Approximate values from a learned model for possibly hypothetical materials

- Ac3La2NbPt3 [Immm]: ML-r2SCAN ρλ along the most favorable axis 17 ×10⁻¹⁶ Ω m²
- ordered Ba0.5Ca0.5F3 [Fmm2]: ML-r2SCAN elastic stiffness C12 38 GPa
- Ho2O6Te [P42/mnm], interstitial Ge: ML-r2SCAN, against HSE06's band edges (remark: 4f levels left out) deepest defect transition level, from the nearer of the VBM and CBM 2.1 eV
- Ga5Pt3 [P4/mmm]: ML-r2SCAN elastic stiffness C12 115 GPa
- Ru2B3 (10-10) [P63/mmc]/ScAl3 (111) [Pm-3m]: ML-r2SCAN+rVV10 work function of the film minus that of the substrate 0.8 eV
- Mg2GeO4 (111) [Fd-3m]/AcBr3 (10-11) [P63/m]: ML-r2SCAN+rVV10 interfacial dipole -0.8 eV
- Ca5HfMg6 [Immm]: ML-r2SCAN density of states at the Fermi level 0.7 per eV per atom
- Bi2MgO6Pb [P21/c], at a temperature of 300 K: ML-r2SCAN median τ of heat-carrying phonons 10 ps
- Br5In9Se12Te8Y6 [P1]: ML-HSE06 predicted direct band gap 2.1 eV
- CoCs2I8In2Sn [I-42m]: ML-r2SCAN+U+rVV10 FM stabilisation energy against the most favourable competing order -6 meV per magnetic atom
- Li2MnO8S2 [Ama2]: ML-r2SCAN+U separation of the two highest valence bands in the VBM spin channel 0.03 eV
- SrYCu [I4mm]: ML-r2SCAN elastic stiffness C13 21 GPa
- Ac5Y3O12 [I212121], at 300 K: ML-r2SCAN lattice component of thermal diffusivity 2.5 mm²/s
- YZr8 [I4/mmm]: ML-r2SCAN ρλ along the most favorable axis 9 ×10⁻¹⁶ Ω m²
- Cs3LiMo2O8 [P31]: ML-r2SCAN in-plane (ab) hole effective mass 29 m₀
- Sr2InN2 [P-62m]: ML-r2SCAN total density of states (TDOS) at EF 0.33 per eV per atom